Formula & Space group & System & Method & Remark & Result \\
\hline
orthorhombic dimagnesium titanate (Mg2TiO4) & Pnma, no. 62 & - & ML-r²SCAN & - & mean linear thermal expansion at 300 K 9 ppm/K \\
hexagonal Gd2Ti9In6Si14(11-21) & P-62m, no. 189 & - & ML-RPBE & - & adsorption energy of H by RPBE -0.5 eV \\
PaTa2B3Te12 & I41/amd & (116) surface & ML-r²SCAN & - & surface energy 0.1 J/m2 \\
orthorhombic NiSnIr2RhS6(100) & Pmn2_1, no. 31 & - & ML-r²SCAN+rVV10 & - & work function 5.2 eV \\
amorphous W84P16 oxide & - & - & ML-r²SCAN & a learned potential made the glass & static dielectric constant 11 \\
BaInCoSnF12 & C2/m & - & ML-HSE06 & - & estimated band gap 4.3 eV \\
Au & Fm-3m & dilute Cr solute & ML-r²SCAN & - & heat of solution from its element -0.3 eV \\
orthorhombic TiBa3(021) & Pmmn, no. 59 & - & ML-r²SCAN & - & work function 2.4 eV \\
monoclinic SrGeS3 & C2/m, no. 12 & strontium diffusion via vacancies, ion charge: 2, path: the easiest & ML-r²SCAN on a learned potential's paths & - & migration barrier 0.9 eV \\
tetragonal IrOsSb4 & P4_122, no. 91 & - & ML-r²SCAN+rVV10 & - & estimated band gap 0.0 eV \\
tetragonal Fr2Sn4O(110) & I4/mmm, no. 139 & - & ML-r²SCAN & - & work function 2.9 eV \\
a-Hf0.8Sr0.2O1.8/ML MoS2 interface & - & - & ML-r²SCAN with hybrid band edges & a learned potential made the glass; this method failed a lab check & electron barrier 3.1 eV \\
K2Mo2FeO6 & C2/m & - & ML-r²SCAN+U & - & mean electron effective mass 5 m_e \\
Td-WTe2 contact to ML SnO & - & - & ML-r²SCAN+rVV10 & - & unrelaxed work of separation 0.2 J/m² \\
amorphous Sn62In20W12Al6 oxide & - & - & ML-r²SCAN & a learned potential made the glass & static dielectric constant 15 \\
amorphous Si48B41Li11 oxide & - & - & ML-r²SCAN with HSE06's shift & a learned potential made the glass; this method failed a lab check & estimated Tauc gap 7.8 eV \\
monoclinic Rb3U2O6(PO4) & C2/c, no. 15 & - & ML-HSE06 & - & estimated band gap 4.2 eV \\
monoclinic ScAl2GaAg7(001) & C2/m, no. 12 & - & ML-r²SCAN & - & work function 4.3 eV \\
rhombohedral YInS3 & R3m, no. 160 & - & ML-optB86b-vdW & - & formation energy -1.4 eV/atom \\
a-SiO2/a-HfO2 interface with Nb–P oxide interlayer (cation ratio 50:50) & - & - & ML-r²SCAN & a learned potential made the glass; this method failed a lab check; the HfO2 is largely crystalline & threshold shift -0.38 V \\
I41md NbP(001) on P-3m1 BaMg2Sb2(10-11) & - & - & ML-r²SCAN+rVV10 with HSE06 band edges & this method failed a lab check & electron barrier 0.2 eV \\
Ba6N2Te3 & I4/mmm & - & ML-r²SCAN+rVV10 & - & hole mass 0.9 m_e \\
Cu2ZnSiTe2S2 & Fmm2 & - & ML-r²SCAN, averaged at 300 K, over all directions & - & mean hole mass 0.5 mₑ \\
Mg2NBr & I41/amd & N on Br's site, in the growth that favours it most & ML-r²SCAN with HSE06 band edges & further charges may be stable & formation energy with Fermi level in mid gap 2.8 eV \\